Machine-learning estimates, not calculations

1. R-3m Bi(0001) on Fd-3m Si(110): ML-r2SCAN+rVV10 (remark: this method failed a lab check: work of separation) work of interfacial separation 0.98 J m⁻²
2. Li₂PdO₂(001) (Immm) with a TiB(001) (Pnma) overlayer: ML-r2SCAN+rVV10 (remark: this method failed a lab check: work of separation) work of interfacial separation 2.81 J m⁻²
3. PdS(101) (P4₂/m) with a NiSb₂(101) (Pnnm) overlayer: ML-r2SCAN+rVV10 (remark: this method failed a lab check: work of separation) work of interfacial separation 1.14 J m⁻²
4. Ca₃AsN(100) (Pnma) with a GaAs(110) (F4̄3m) overlayer: ML-r2SCAN+rVV10 work of interfacial separation 0.64 J m⁻²
5. PrB₆(111) (Pm3̄m) with a Ru(0001) (P6₃/mmc) overlayer: ML-r2SCAN+rVV10 work of interfacial separation 3.16 J m⁻²
6. HfSe₃(001) (P2₁/m) with a Cu₃NbS₄(110) (P4̄3m) overlayer: ML-r2SCAN+rVV10 work of interfacial separation 0.53 J m⁻²
7. HfO₂(101) (P4₂/nmc) with a Mg(101̄0) (P6₃/mmc) overlayer: ML-r2SCAN+rVV10 (remark: this method failed a lab check: work of separation) work of interfacial separation 0.96 J m⁻²
8. Sb₂Te₂Se(0001) (R3̄m) with a Ru₇B₃(0001) (P6₃mc) overlayer: ML-r2SCAN+rVV10 (remark: this method failed a lab check: work of separation) work of interfacial separation 2.26 J m⁻²
9. P42/mnm V8N(100) on P6/mmm YCu5(0001): ML-r2SCAN+rVV10 work of interfacial separation 3.82 J m⁻²
10. HfSiO₄(101) (I4₁/amd) with a Mo(110) (Im3̄m) overlayer: ML-r2SCAN+rVV10 (remark: this method failed a lab check: work of separation) work of interfacial separation 2.07 J m⁻²
11. LiGa(111) (Fd3̄m) with a HfGe₂(010) (Cmcm) overlayer: ML-r2SCAN+rVV10 work of interfacial separation 1.46 J m⁻²
12. ScTe(101̄0) (P6₃/mmc) with an Ag(100) (Fm3̄m) overlayer: ML-r2SCAN+rVV10 work of interfacial separation 0.8 J m⁻²
13. YZn(111) (Pm3̄m) with a VH₂(111) (Fm3̄m) overlayer: ML-r2SCAN+rVV10 work of interfacial separation 2.13 J m⁻²
14. Pm-3m Fe4N(111) on Pnma SnSe(100): ML-r2SCAN+rVV10 (remark: this method failed a lab check: work of separation) work of interfacial separation 1.96 J m⁻²
15. ThNi₂(0001) (P6/mmm) with a TaSe₃(102̄) (P2₁/m) overlayer: ML-r2SCAN+rVV10 work of interfacial separation 2.08 J m⁻²
16. Pt₂Si(101) (I4/mmm) with a Zr₅Te₆(101̄0) (P3̄m1) overlayer: ML-r2SCAN+rVV10 work of interfacial separation 1.89 J m⁻²
17. Fm-3m Rh(110) on Fm-3m CaSe(100): ML-r2SCAN+rVV10 (remark: this method failed a lab check: work of separation) work of interfacial separation 1.49 J m⁻²
18. Ba₂ZrO₄(001) (I4/mmm) with a PtTe₂(0001) (P3̄m1) overlayer: ML-r2SCAN+rVV10 (remark: this method failed a lab check: work of separation) work of interfacial separation 0.38 J m⁻²
19. Zr(0001) in contact with Nb₂O₅(111): ML-r2SCAN+rVV10 (remark: this method failed a lab check: a work of adhesion's change between two substrates) work of separation (WoS) 3.62 J m⁻²
20. VN(100) (Fm3̄m) with a LaTe(100) (Fm3̄m) overlayer: ML-r2SCAN+rVV10 work of interfacial separation 1.29 J m⁻²
21. TiIr₃(111) (Pm3̄m) with a Ru(0001) (P6₃/mmc) overlayer: ML-r2SCAN+rVV10 work of interfacial separation 6.2 J m⁻²
22. AuSn₄(010) (Ccce) with a Re(101̄0) (P6₃/mmc) overlayer: ML-r2SCAN+rVV10 work of interfacial separation 2.67 J m⁻²
23. CaTe(100) (Fm3̄m) with a C(0001) (P6₃/mmc) overlayer: ML-r2SCAN+rVV10 (remark: this method failed a lab check: work of separation) work of interfacial separation 0.23 J m⁻²
24. ZrTe₂(0001) (P3̄m1) with an Al(111) (Fm3̄m) overlayer: ML-r2SCAN+rVV10 work of interfacial separation 0.56 J m⁻²